Estimated by a model fitted to DFT

zinc-blende boron nitride, Cr_i-Y_B associate; surrogate HSE06 (remark: shallow levels aren't counted); transition level above valence band (+2/+1) 2.45 eV
monoclinic hafnia in P21/c, No. 14, N_i-Na_Hf associate; ML-predicted HSE06 (remark: shallow levels aren't counted); transition level below conduction band (+3/+2) 5.45 eV